Estimates, from a fitted model

For each compound: ML-estimated bulk modulus K [GPa]; ML-estimated enthalpy of formation [eV/atom]; ML-estimated melting point [K]
Zr0.4Sc0.6F3.5 = 68 -4.11 1400
Co2TiC = 240 -0.43 1700
Re3P4 = 220 -0.41 1900
Al2.01SiO5.07F0.93H0.43 = 160 -3.30 1600
Pt0.97SSe = 50 -0.38 1200
Dy2Ti1.98Co0.02O7 = 210 -3.63 2200
CsO3 = 16 -0.68 570
BaCe0.73Y0.27O2.925 = 110 -3.53 2200